Calculated results with some random noise added

| Compound | Symmetry | System | Method | Remark | Result |
|---|---|---|---|---|---|
| C-type yttrium oxide | - | Ca_Y–Va_O complex | approximate HSE06 | at or just beyond a band edge in HSE06 | double acceptor level (1−/2−) above E_v 6.28 eV |
| β-gallium oxide | C2/m | Fe_Ga–H_i complex | approximate HSE06 | - | donor level (1+/0) above E_v 3.09 eV |
| 2H-MoS2 | P63/mmc | F on S's site next to interstitial H | approximate HSE06 | - | acceptor level (0/1−) above E_v 1.33 eV |
| diamond (carbon) | - | As_C–As_C complex | approximate HSE06 | As_C–As_C(0) has rearranged away from the named sites; the host may rearrange around As_C–As_C(0); As_C–As_C(0) may not be converged; As_C–As_C(-1) has rearranged away from the named sites; the host may rearrange around As_C–As_C(-1); As_C–As_C(-1) may not be converged | acceptor level (0/1−) above E_v 4.11 eV |
| α-Al2O3 | R-3c | Mg on Al's site next to a vacancy of O | approximate HSE06 | at or just beyond a band edge in HSE06 | transition level (1−/3−) above E_v 8.37 eV |
| α-quartz silica | P3221 | Mg_Si–Cu_i complex | approximate HSE06 | Mg_Si–Cu_i(+1) can rearrange into a lower defect; Mg_Si–Cu_i can rearrange into a lower defect | double donor level (2+/1+) above E_v -0.12 eV |
| gallium nitride | - | Be_Ga–P_N complex | approximate HSE06 | Be_Ga–P_N(+5) can rearrange into a lower defect; Be_Ga–P_N(+5) has rearranged away from the named sites; Be_Ga–P_N(+5) may not be converged; Be_Ga–P_N can rearrange into a lower defect | transition level (5+/1+) above E_v 0.55 eV |
| ordered Hf0.5Zr0.5O2 | Pc | point defect Va_O, an ordered alloy | approximate HSE06 | - | acceptor level (0/1−) above E_v 4.86 eV |